Rough figures, taken from calculations and perturbed at random.

Within approximate r²SCAN, the donor level (+/0) above E_v for N_i in α-GaN comes to 2.02 eV.
Note on the In_Si impurity at film site 10 in wide sample 10 of the Si/a-Ti0.50Si0.50 interface (local coordination 4 Ti + 3 Si): E_seg relative to the bulk with approximate r2SCAN (VASP, relaxed) is about -1.68 eV.
The approximate r²SCAN result for the energy for In-site substitution in the second In0.25Ga0.75N atomic layer with respect to the main interfacial site of the Zn-for-Ga or Zn-for-In substitution at the heterointerface of In0.25Ga0.75N on (0001)-oriented GaN (2.85×10¹⁴ cm⁻²) is about 0.10 eV.
Question: For Pb in place of Ge or Si at the interface of Ge on Si0.25Ge0.75(001) (1.59×10¹⁴ per cm²) (remark: the alloy is an ordered stand-in), what is the energy for Ge-site substitution in the second atomic layer of Ge with respect to the main interfacial site in approximate r²SCAN? Answer: 0.01 eV.
Density functional theory with approximate r²SCAN puts the energy of segregation per defect for the S-decorated Mo Σ9(221) grain boundary (GB variant 2, interstitial site 1) at about -2.7 eV.
In the case of B for Si in plane 1 (site 3, with 3 Co and 2 Si as neighbours) at a contact of amorphous Co0.50Si0.50 on Si, sample 4, the electron barrier height shift from approximate r2SCAN (VASP, relaxed) is about 0.03 eV.
[approximate r2SCAN+rVV10] The interfacial work of separation for I-42m Cu2HgSiTe4(110) on Pna21 BiInO3(010) is about 0.84 J/m².
Next is the N_O-Y_Ge associate in quartz-type GeO2 (remark: N_O–Y_Ge can rearrange into a lower defect), where approximate r²SCAN puts the acceptor level (0/−) above E_v at 2.47 eV.
